Machine-learning estimates for known or invented materials (not first-principles results):

## Li2 Mg2 O10 P1 Si1 V1 (P-1)
ML-r²SCAN, averaged at 300 K, over all directions results
mean hole mass: 9.6 mₑ

## Co(HSeO3)2·2H2O (P2_1/c)
ML-r²SCAN+U results
hole mass: 15.5 m_e

## ZnMn4O8 (zinc manganese oxide) (R-3m)
ML-r²SCAN+U results
hole mass: 1.98 m_e

## NaMo2O4 (Pmmn)
ML-r²SCAN+U results
hole mass: 2.79 m_e

## RbKBiF5 (Cmcm)
ML-r²SCAN+rVV10 results
hole mass: 3.6 m_e

## Cs1 Na2 Nb1 Pd1 Se4 (P-1)
ML-r²SCAN+rVV10 results
hole mass: 2.74 m_e

## Mn12 O51 P12 Ti4 Zn1 (R-3)
ML-r²SCAN+U results
hole mass: 18.1 m_e

## ZnFeSi2O6 (C2/c)
ML-r²SCAN+U results
hole mass: 30.1 m_e

## ZnAl4As4Se (R3m)
ML-r2SCAN meta-GGA results
hole mass: 0.67 m_e

## C8H10N6O2 (P-3)
ML-r²SCAN+rVV10 results
hole mass: 6.0 m_e

## As3 Cd2 Ge2 P1 (C2)
ML-r²SCAN+rVV10 results
hole mass: 0.271 m_e

## CuHgF8 (copper mercury fluoride) (C2)
ML-r2SCAN meta-GGA results
hole mass: 9.7 m_e

## Tl2HfS3 (thallium hafnium sulfide) (P2_1/m)
ML-r²SCAN+rVV10 results
hole mass: 0.47 m_e

## Al3 B1 C3 (P-3c1)
ML-r2SCAN meta-GGA results
hole mass: 1.21 m_e

## RbKPoSe4 (Cm)
ML-r²SCAN+rVV10 results
hole mass: 0.73 m_e

## Fr2NaScCl6 (Fm-3m)
ML-r²SCAN+rVV10 results
hole mass: 2.39 m_e

## Na3Si4Sb2Te6As9 (C2/c)
ML-r2SCAN meta-GGA results
hole mass: 1.11 m_e

## AgGaAl4S8 (silver gallium aluminum sulfide) (F-43m)
ML-r²SCAN+rVV10 results
hole mass: 1.17 m_e

## Ca4 O32 Pb3 Sn1 V8 (P2_1/m)
ML-r²SCAN+U results
hole mass: 8.6 m_e

## Cd3 Na2 O10 Si3 (C2/c)
ML-r2SCAN meta-GGA results
hole mass: 4.3 m_e

## NH4LiPO3F (P21/c)
ML-r²SCAN+rVV10 results
hole mass: 17.2 m_e

## Fr2KLaF6 (francium potassium lanthanum fluoride) (P2_1)
ML-r2SCAN meta-GGA results
hole mass: 10.9 m_e

## C12H12V2O5P (P-1)
ML-r²SCAN+rVV10 results
hole mass: 22.0 m_e

## Fr2AlNi3O6 (francium aluminum nickel oxide) (P2_12_12)
ML-r²SCAN+U results
hole mass: 7.8 m_e